Predictions of a model fitted to DFT for known or invented materials (not simulated directly).

According to ML-r²SCAN+rVV10, amorphous Ni oxide (remark: a learned potential made the glass) has a mass per unit volume of 5.77 g/cm^3.
According to ML-r2SCAN meta-GGA, Fe<sub>82</sub>B<sub>11</sub>Ti<sub>3</sub>Hf<sub>4</sub> metallic glass (remark: a learned potential made the glass) has a mass per unit volume of 7.89 g/cm^3.
According to ML-r²SCAN+rVV10, amorphous Ta60Cr29Hf11 oxide (remark: a learned potential made the glass) has a mass per unit volume of 6.76 g/cm^3.
According to ML-r²SCAN+rVV10, amorphous 91.3TiO<sub>2</sub>–8.7Ta<sub>2</sub>O<sub>5</sub> (mol%) (remark: a learned potential made the glass) has a mass per unit volume of 4.74 g/cm^3.